Within ML-r2SCAN, rhombohedral Zr2BNd [No. 166] is found to have an average phonon frequency ⟨ω⟩ of 194 cm-1. Within ML-r2SCAN, monoclinic RbLiTmF5 [No. 14] is found to have an average phonon frequency ⟨ω⟩ of 255 cm-1. Within ML-r2SCAN, orthorhombic HoAlTe3 [No. 62] is found to have an average phonon frequency ⟨ω⟩ of 129 cm-1. Within ML-r2SCAN+rVV10, rhombohedral Cu2ZnGeTe3Se [No. 148] is found to have an average phonon frequency ⟨ω⟩ of 134 cm-1. Within ML-r2SCAN, RbSrNbGeO7 [P2/c] is found to have an average phonon frequency ⟨ω⟩ of 342 cm-1. Na6SrBr8 [Fm-3m] was studied in ML-r2SCAN+rVV10, where its average phonon frequency ⟨ω⟩ equals 110 cm-1. monoclinic SrNiPF [No. 8] was studied in ML-r2SCAN, where its average phonon frequency ⟨ω⟩ equals 207 cm-1. orthorhombic YZn2O2(AsO4) [No. 62] was studied in ML-r2SCAN, where its average phonon frequency ⟨ω⟩ equals 356 cm-1. NaGeVO5 [P21/c] was studied in ML-r2SCAN, where its average phonon frequency ⟨ω⟩ equals 392 cm-1. Within ML-r2SCAN, orthorhombic K2Zn(GeP)4 [No. 56] is found to have an average phonon frequency ⟨ω⟩ of 191 cm-1. trigonal Lu3SbSe2 [No. 164] was studied in ML-r2SCAN, where its average phonon frequency ⟨ω⟩ equals 116 cm-1. Within ML-r2SCAN+U+rVV10, rhombohedral SrPt2 [No. 166] is found to have an average phonon frequency ⟨ω⟩ of 111 cm-1. Within ML-r2SCAN+rVV10, Eu4Br3Cl3O [P212121] is found to have an average phonon frequency ⟨ω⟩ of 133 cm-1. PtGeS [P21/c] was studied in ML-r2SCAN, where its average phonon frequency ⟨ω⟩ equals 218 cm-1. Within ML-r2SCAN, orthorhombic Lu3Fe2Si3 [No. 63] is found to have an average phonon frequency ⟨ω⟩ of 199 cm-1. tetragonal RbGaSnTe4 [No. 125] was studied in ML-r2SCAN+rVV10, where its average phonon frequency ⟨ω⟩ equals 104 cm-1.